Machine-learning estimates, not calculations

ML-HSE06 predicts that the B_Si substitutional defect and the Re-on-Si substitution on neighbouring sites in 4H-SiC in P63mc (remark: shallow levels aren't counted) has a -1/-2 level relative to the VBM of 3.12 eV.

ML-estimated HSE06 gives one K atom in an interstitial position directly beside the B_Hf substitutional defect in monoclinic HfO2 in P21/c (remark: shallow levels aren't counted) a transition level above valence band (0/-1) of 4.9 eV.

estimated HSE06 gives the C_Al-Fe_Al pair in corundum (Al2O3) (remark: shallow levels aren't counted) a -4/-5 level, VBM-referenced of 7.3 eV.